Predictions of a model fitted to DFT for real and hypothetical materials:

[an ML model of a learned potential] Al₀.₅₄Ta₀.₂₄Si₀.₂₂Ox glass: ρ_mass = 4.0 g/cm³